Learned estimates of DFT results.

Formula	Symmetry	Functional	Remark	Result
Y₇AgO₁₆	P3₁21, trigonal	ML-r²SCAN	-	bulk modulus 147 GPa
Cs₄Bi₆Te₁₃PtPb₃	P1, triclinic	ML-HSE06	-	predicted band gap 1.0 eV
Pd₅TlTe₂	I4/mmm, tetragonal	ML-r²SCAN	-	predicted band gap 0.0 eV
C9H10NO12Pr	P-1	ML-HSE06	4f levels left out	predicted band gap 4.1 eV